# A fitted model's guesses for known or invented materials

ML-r²SCAN predicts that the Lu2Ti3O7Se2(010) surface (P2_1/m, No. 11) has a VBM depth below vacuum of 6.1 eV.

ML-r2SCAN+U+rVV10 predicts that the (010) face of calcium cobalt aluminum oxide Ca3CoAlO6 (C2/c, No. 15) has a VBM depth below vacuum of 3.7 eV.

ML-r²SCAN predicts that the C4H4Li2O6(11-1) surface (Cc, No. 9) has a VBM depth below vacuum of 6.5 eV.

ML-r2SCAN+rVV10 predicts that the (110) face of indium phosphide InP (F-43m, No. 216) has a VBM depth below vacuum of 5.4 eV.

ML-r²SCAN predicts that the (111) surface of In4SnS4 (Pa-3) has a VBM depth below vacuum of 5.8 eV.

ML-r²SCAN predicts that the LiLaSi2O6(110) surface (C2/c, No. 15) has a VBM depth below vacuum of 6.8 eV.

ML-r2SCAN+rVV10 gives the (10-1) face of bismuth titanium fluoride Bi6TiF22 (P-1, No. 2) a VBM depth below vacuum of 8.4 eV.

ML-r²SCAN predicts that the (130) face of calcium nickel cobalt oxide CaNiCo2O6 (Cmcm, No. 63) has a VBM depth below vacuum of 4.9 eV.

ML-r2SCAN+D4 gives the (111) surface of GdSb2O4I (P4/mmm) a VBM depth below vacuum of 5.2 eV.

ML-r²SCAN gives the Ba2HgGe2OS6(100) surface (P-42_1m, No. 113) a VBM depth below vacuum of 5.9 eV.

ML-r2SCAN+rVV10 predicts that the Mg3TeO6(011) surface (P2_1/c, No. 14) has a VBM depth below vacuum of 6.0 eV.

ML-r²SCAN gives the (100) face of lanthanum indium fluoride LaInF6 (Pmn2_1, No. 31) a VBM depth below vacuum of 9.4 eV.

ML-r²SCAN predicts that the (010) surface of Mg3Ga2O6 (Pc) has a VBM depth below vacuum of 6.1 eV.

ML-r²SCAN predicts that the (113) face of calcium gallium nitride Ca3Ga2N4 (C2/m, No. 12) has a VBM depth below vacuum of 3.5 eV.

ML-r²SCAN predicts that the Ba(IO3)2(101) surface (P2_1, No. 4) has a VBM depth below vacuum of 6.7 eV.

ML-r2SCAN+rVV10 predicts that the (011) face of yttrium aluminum carbide YAl3C3 (Pnma, No. 62) has a VBM depth below vacuum of 4.0 eV.

ML-r²SCAN gives the Ba2Ca2P2Se(100) surface (I4/mmm, No. 139) a VBM depth below vacuum of 3.3 eV.

ML-GGA-PBEsol gives the (001) face of sodium magnesium iron fluoride NaMgFeF6 (P2_12_12_1, No. 19) a VBM depth below vacuum of 7.3 eV.

ML-r²SCAN predicts that the (0001) surface of Zn2Ti3O8 (R-3m) has a VBM depth below vacuum of 6.7 eV.

ML-r2SCAN+rVV10 predicts that the ordered Sr0.5Ca0.5LiSb(010) surface (Aem2, No. 39) has a VBM depth below vacuum of 3.1 eV.

ML-r²SCAN predicts that the C7H9ClN4O4S(10-2) surface (P-1, No. 2) has a VBM depth below vacuum of 6.1 eV.

ML-r²SCAN predicts that the CsSbO3(0001) surface (R-3, No. 148) has a VBM depth below vacuum of 3.8 eV.

ML-r²SCAN predicts that the (211) surface of LiMg2GaF6 (Fm-3m) has a VBM depth below vacuum of 6.1 eV.

ML-r²SCAN predicts that the (116) face of lanthanum molybdenum oxide La2MoO6 (I4_1/acd, No. 142) has a VBM depth below vacuum of 6.2 eV.